Interstitial H in BiSb3O9 [P21/m] was studied in ML-HSE06 (remark: further charges may be stable), where its (1+/0) CTL above the VBM equals 3.49 eV.